Properties predicted by machine learning for possibly hypothetical materials:

Ba9Be3Al12Cu4Ag4 in P2_1 by ML-DFT (r2SCAN) → bulk elastic modulus 41.1 GPa
Mn2Ti2As3 in R-3m, neutral As vacancy (VAs), in the arsenic-rich limit by ML-DFT (r2SCAN) → defect formation energy 2.75 eV
Ca3As2P4N8O6 in C2 by ML-DFT (r2SCAN) → effective mass (holes) 1.97 m0
SbO(PO4) in P2_12_12_1 by ML-DFT (r2SCAN) (remark: without LO-TO splitting) → top zone-centre optical mode 1153 cm⁻¹
Cd3GaTeSe in P6_3mc by ML-DFT (r2SCAN) → predicted band-gap energy 0.00 eV
Ca6LiBi(201) surface in Pm-3 by ML-DFT (r2SCAN) → work function φ 2.88 eV
amorphous Si58Al15B14Sr13 oxynitride with 24% N by ML-r²SCAN+rVV10 (remark: a learned potential made the glass) → formation energy -2.51 eV atom⁻¹
Y in P6_3/mmc, single sulfur impurity atom by ML-r²SCAN+rVV10 → solution energy E_sol (elemental solute reference) -2.53 eV
BeZnTe2 in I-42d by ML-DFT (r2SCAN) → optical dielectric constant calculated with r2SCAN 7.33
Pa3Ti2Fe5Ge6O30 in Pm by ML-hybrid DFT (HSE06) → predicted band-gap energy 1.33 eV
amorphous As37Ge16Al12Te35 by ML-r²SCAN+D3 (remark: a learned potential made the glass) → formation energy -0.06 eV atom⁻¹
Mg7B10O2 in R-3m by ML-DFT (r2SCAN) → predicted band-gap energy 0.00 eV
BeGa2Te2 in P-3m1 by ML-r²SCAN+rVV10 → predicted band-gap energy 0.00 eV
two-layer La2AsI2 slab by ML-r²SCAN+rVV10 (remark: this method failed a lab check) → interfacial work of separation 0.205 J m-2
zircon-type ZrSiO4, P-on-Si substitution (PSi) by ML-PBE0 (remark: further charges may be stable) → donor level (+1/0) above E_v 6.02 eV
TbMg2Bi2 in Pmm2 by ML-DFT (r2SCAN) → formation energy -0.54 eV atom⁻¹